Estimates for ideal, clean interfaces

surrogate r2SCAN+rVV10 run on cubic ScPt3(111)/cubic CdF2(111) (remark: this method failed a lab check: work of separation) finished: work of separation = 1.27 J/m²